Q: What does ML-r2SCAN give for the (01-1) face of Mg6Ca4Li5I5O30 (P-1)?
A: The ionization potential (IP) is 6.05 eV.

Task: estimate the ML-r2SCAN result for the (111) face of GaTl2NaF6 (Fm-3m).
Answer: ionization potential (IP) 6.19 eV

Q: What does ML-r²SCAN+rVV10 give for the (012) surface of Al4GaSb5 (P21)?
A: The ionization potential (IP) is 5.04 eV.

Task: estimate the ML-r²SCAN+rVV10 result for the (100) face of YSeCl (P21/c).
Answer: ionization potential (IP) 6.58 eV

Task: estimate the ML-r²SCAN+rVV10 result for the (001) surface of Nd(OBr)2F (P21/m) (remark: 4f levels left out).
Answer: ionization potential (IP) 7.01 eV

Q: What does ML-r2SCAN give for the (111) face of Be7Mg5BaH5I21 (I-4m2)?
A: The ionization potential (IP) is 6.17 eV.

Q: What does ML-r2SCAN give for the (01-13) face of Cd2SrAs2 (P-3m1)?
A: The ionization potential (IP) is 4.03 eV.

Q: What does ML-r2SCAN give for the (0001) surface of SrGeTeO6 (P312)?
A: The ionization potential (IP) is 4.54 eV.

Task: estimate the ML-r2SCAN result for the (100) face of TlBH4 (F-43m).
Answer: ionization potential (IP) 6.56 eV

Task: estimate the ML-r2SCAN result for the (001) face of PdSmKO3 (C2/m) (remark: 4f levels left out).
Answer: ionization potential (IP) 2.43 eV

Q: What does ML-r2SCAN give for the (10-1) face of Sc3PH12C7ClO3 (P-1)?
A: The ionization potential (IP) is 5.12 eV.

Q: What does ML-r2SCAN give for the (116) face of PdMg2O3 (P42/mmc)?
A: The ionization potential (IP) is 4.53 eV.

Task: estimate the ML-r²SCAN+U result for the (010) face of P2Se2O9 (Cc).
Answer: ionization potential (IP) 8.45 eV

Task: estimate the ML-r2SCAN result for the (001) face of Nb3Mg2KO10 (P4/mmm).
Answer: ionization potential (IP) 5.33 eV

Task: estimate the ML-r²SCAN+rVV10 result for the (001) face of Al2SiO2N2 (P4122).
Answer: ionization potential (IP) 5.88 eV

Task: estimate the ML-r²SCAN+rVV10 result for the (001) face of Zn4KP3 (P4/mmm).
Answer: ionization potential (IP) 1.85 eV

Task: estimate the ML-r2SCAN result for the (001) face of Ti2Li4SrSiO9 (P1).
Answer: ionization potential (IP) 5.63 eV

Task: estimate the ML-r2SCAN result for the (10-11) face of NbLiO3 (R-3).
Answer: ionization potential (IP) 7.66 eV

Task: estimate the ML-r²SCAN+rVV10 result for the (010) face of Cu2SrBaO4 (P21/c).
Answer: ionization potential (IP) 3.86 eV

Q: What does ML-r²SCAN+rVV10 give for the (121) surface of CsAgMoS4 (I-4)?
A: The ionization potential (IP) is 5.61 eV.

Task: estimate the ML-r2SCAN result for the (110) surface of Gd3SiO5N (Cmc21).
Answer: ionization potential (IP) 4.36 eV

Task: estimate the ML-r2SCAN result for the (100) face of ordered Si0.25Ge0.75O2 (C2/m).
Answer: ionization potential (IP) 8.26 eV

Q: What does ML-r2SCAN give for the (105) surface of BaTa2Sb2O9 (I4/mmm)?
A: The ionization potential (IP) is 6.19 eV.

Task: estimate the ML-r²SCAN+rVV10 result for the (10-1) face of Tl6Mn3I8Br4 (P21/m).
Answer: ionization potential (IP) 5.70 eV

Task: estimate the ML-r2SCAN result for the (010) face of AlCd2LiS4 (Pc).
Answer: ionization potential (IP) 6.48 eV

Q: What does ML-r²SCAN+rVV10 give for the (210) surface of YGaO3 (P-43m)?
A: The ionization potential (IP) is 6.07 eV.

Task: estimate the ML-r²SCAN+rVV10 result for the (100) face of MoMgO4 (I-4).
Answer: ionization potential (IP) 8.55 eV

Q: What does ML-r²SCAN+rVV10 give for the (111) face of C19H15N2P (P-1)?
A: The ionization potential (IP) is 5.38 eV.

Q: What does ML-r²SCAN+U+rVV10 give for the (10-2) face of P5O9 (P-1)?
A: The ionization potential (IP) is 6.91 eV.

Q: What does ML-r²SCAN+rVV10 give for the (01-12) surface of Li3LaS3 (R-3)?
A: The ionization potential (IP) is 5.23 eV.

Q: What does ML-r²SCAN+rVV10 give for the (01-12) surface of K6CdP2Se (R-3m)?
A: The ionization potential (IP) is 2.37 eV.

Task: estimate the ML-r2SCAN result for the (10-10) face of SnRh2Sr3Ge3O14 (P321).
Answer: ionization potential (IP) 5.01 eV